These calculated values have been blurred a little, so none is exact

| compound | symmetry | case | theory | result |
|---|---|---|---|---|
| Al2O3 | C2/m, monoclinic | platinum diffusing interstitially, θ-phase, charge state +2 | approximate DFT-r2SCAN | migration energy barrier along the [0 1 0] direction 1.04 eV |
| CSi | P6_3mc, hexagonal | arsenic diffusing interstitially, 4H, charge state +3 | approximate DFT-r2SCAN | 2D migration barrier in the (0 0 1) plane 2.63 eV |